Surrogate-model predictions

compound, method, remark, work of separation [J/m²]
BaZnOS(010)/tetragonal GeO2(110) interface, ML-predicted r2SCAN+rVV10, -, 1.3
BaNbO3(110)/Ag3PO4(110) interface, ML-predicted r2SCAN+rVV10, this method failed a lab check: work of separation, 2.06
PtIn2(111)/MgGeP2(110) interface, ML-predicted r2SCAN+rVV10, this method failed a lab check: work of separation, 1.13
Fm-3m MgO(100) on P-4m2 InGaSb2(001) [zincblende (100)], ML-predicted r2SCAN+rVV10, -, 0.42
MoSi2(001)/WSi2(110) interface, ML-predicted r2SCAN+rVV10, -, 3.34
GdNbO4(010)/GdTaO4(010) interface, ML-predicted r2SCAN+rVV10, -, 1.93
LuRh2(100)/CaMnO3(010) interface, ML-predicted r2SCAN+rVV10, this method failed a lab check: work of separation, 3.85
Al(110)/fcc Co(110) interface, ML-predicted r2SCAN+rVV10, -, 4.2
TaSb2(001)/Ti5Se4(110) interface, ML-predicted r2SCAN+rVV10, -, 1.75
bcc W(100)/Cu(111) interface, ML-predicted r2SCAN+rVV10, -, 4.04
PdGe(011)/CrI3(0001) interface, ML-predicted r2SCAN+rVV10, this method failed a lab check: work of separation, 0.43
P-62m Pt2Ge(11-21) on P63/mmc K3As(10-10), ML-predicted r2SCAN+rVV10, this method failed a lab check: work of separation, 1.1
HfW2(111)/Pt3Ge(101) interface, ML-predicted r2SCAN+rVV10, -, 5.66
TbMg(100)/HoTl(111) interface, ML-predicted r2SCAN+rVV10, -, 2.37
TiAl3(112)/CdP2(010) interface, ML-predicted r2SCAN+rVV10, this method failed a lab check: work of separation, 1.36
Fm-3m Ir(100) on P63/mmc Ru(10-10), ML-predicted r2SCAN+rVV10, -, 6.27
TiSb2(112)/Al4CO4(010) interface, ML-predicted r2SCAN+rVV10, this method failed a lab check: work of separation, 1.11
TaN(10-10) (P-6m2)/ScNiBi(110) interface, ML-predicted r2SCAN+rVV10, this method failed a lab check: work of separation, 1.44
InTe(110)/VN(100) interface, ML-predicted r2SCAN+rVV10, -, 0.79
Al(110)/ScAuSn(110) interface, ML-predicted r2SCAN+rVV10, this method failed a lab check: work of separation, 1.95
Cr5B3(101)/Ta2GaC(0001) interface, ML-predicted r2SCAN+rVV10, -, 5.81
P63/mmc Co(0001) on C2/m CuAl(11-2), ML-predicted r2SCAN+rVV10, -, 3.37
Al-terminated V2AlC(0001) (211 MAX structure) with a Cd(0001) overlayer, ML-predicted r2SCAN+rVV10, "this method has passed no lab check, and failed one on pairs that react", 1.42
NbSb2(20-1)/NbIr(100) interface, ML-predicted r2SCAN+rVV10, -, 2.98